{"formula": "triclinic In2RuO5", "sg": "P-1", "case": "point defect Ru(i)", "xc": "ML-HSE06", "remark": "further charges may be stable", "transition level above valence band (+1/0) [eV]": 1.40}
{"formula": "HfZrTa2Ge2", "sg": "I4mm", "xc": "ML-r2SCAN", "plasma frequency [eV]": 4.27}
{"formula": "amorphous ZrZnGaON (30.7 at.% Zr, 6.1 at.% Zn, 4.1 at.% Ga, 29.5 at.% O and 29.5 at.% N)", "xc": "ML-r2SCAN with HSE06's shift", "remark": "a learned potential made the glass; this method failed a lab check", "estimated Tauc gap [eV]": 3.00}
{"formula": "Tl(0001)/single-layer HfS2 contact", "xc": "ML-r2SCAN+rVV10 with HSE06 band edges", "remark": "this method failed a lab check", "electron barrier [eV]": 0.23}
{"formula": "orthorhombic Hg2ZnSe2S", "sg": "Cmc21", "case": "point defect B(Hg)", "xc": "ML-HSE06", "remark": "further charges may be stable", "transition level above valence band (+1/0) [eV]": 0.84}
{"formula": "Lu3Si5–BP(001) interface", "xc": "ML-r2SCAN", "interface energy [J/m²]": 0.70}
{"formula": "tetragonal SbF5", "sg": "I4/m", "xc": "ML-HSE06", "estimated band gap [eV]": 6.19}
{"formula": "amorphous W-Ga-In-O (cation ratio W:Ga:In = 78:12:10)", "xc": "ML-r2SCAN+rVV10", "remark": "a learned potential made the glass", "density [g/cm³]": 5.41}
{"formula": "(0 0 1) tetragonal Na8Fe4Cu6S3O25 surface", "sg": "P4mm", "case": "from the bulk band edges", "xc": "ML-r2SCAN+U", "ionization potential [eV]": 4.35}
{"formula": "In0.3125Ga0.6875As0.3125Sb0.6875–In0.5625Ga0.4375As heterointerface (substrate: GaAs(001))", "xc": "ML-HSE06 + spin-orbit coupling", "remark": "this method failed a lab check", "hole barrier from the first layer into the second [eV]": 0.78}
{"formula": "SmTaO4", "sg": "P6422", "case": "at 300 K", "xc": "ML-r2SCAN", "isotopically pure lattice thermal conductivity [W/(m K)]": 4.1}
{"formula": "I41/a CaWO4(001)/P4/nmm NdSF(001)", "xc": "ML-r2SCAN+rVV10 with HSE06 band edges", "remark": "4f levels left out", "valence offset (film less substrate) [eV]": -2.29}